Estimated by a model fitted to DFT

| compound | system | theory | remark | transition level below conduction band (+4/+2) [eV] |
|---|---|---|---|---|
| monoclinic HfO2 | N at an interstitial site immediately neighbouring interstitial N | estimated HSE06 | shallow levels aren't counted | 4.51 |